Estimated by a model fitted to DFT

Within ML-r²SCAN+rVV10, a film of monoclinic MgV2O6(001) on orthorhombic Al2TiO5(010) is found to have a work of separation of 1.19 J/m².
Within ML-r²SCAN+rVV10, a film of orthorhombic Fe3Al2Si4(021) on tetragonal MgF2(101) (remark: this method failed a lab check: work of separation) is found to have a work of separation of 0.63 J/m².
a film of hexagonal WC(10-10) on monoclinic Ni5Ge3(100) was studied in ML-r²SCAN+rVV10, where its work of separation equals 4.15 J/m².
Within ML-r²SCAN+rVV10, a film of orthorhombic Nb5B6(010) on α-Li3N(10-10) (remark: this method failed a lab check: work of separation) is found to have a work of separation of 2.39 J/m².